LaPd5 on an InGaAs2(110) substrate by ML-r2SCAN meta-GGA → interfacial energy -0.16 J m⁻²
HfW2 on a Ge(110) substrate by ML-r2SCAN meta-GGA → interfacial energy 0.49 J m⁻²
Ag3Sn on an O-terminated diamond(110) substrate by ML-r2SCAN meta-GGA → interfacial energy 1.94 J m⁻²
Fe on a β-Ga2O3(100) substrate by ML-r2SCAN meta-GGA → interfacial energy 3.57 J m⁻²
LaGa2 on an InGaP2(001) substrate by ML-r2SCAN meta-GGA → interfacial energy -0.14 J m⁻²
ZrCu5 on a GaN(000-1) substrate by ML-r2SCAN meta-GGA → interfacial energy 0.67 J m⁻²
PtCoO2 on an O-terminated diamond(001) substrate by ML-r2SCAN meta-GGA → interfacial energy -2.85 J m⁻²
Ni3Si on a BAs(001) substrate by ML-r2SCAN meta-GGA → interfacial energy 1.27 J m⁻²
TaGe2 on a GaN(10-10) substrate by ML-r2SCAN meta-GGA → interfacial energy 1.70 J m⁻²
Nb3Sn on a CdSe(000-1) substrate by ML-r2SCAN meta-GGA → interfacial energy 0.32 J m⁻²
HfRu on an InGaP2(001) substrate by ML-r2SCAN meta-GGA → interfacial energy 0.68 J m⁻²
ZrCo2 on CdZnTe2(001) by ML-r2SCAN meta-GGA → interfacial energy 0.72 J m⁻²
Mg2Cu on SiGe(001) by ML-r2SCAN meta-GGA → interfacial energy 0.54 J m⁻²
Mo on a CdZnTe2(001) substrate by ML-r2SCAN meta-GGA → interfacial energy 1.53 J m⁻²
V5Si3 on a ZnO(0001) substrate by ML-r2SCAN meta-GGA → interfacial energy 0.33 J m⁻²
NiSi on a CdS(0001) substrate by ML-r2SCAN meta-GGA → interfacial energy 1.34 J m⁻²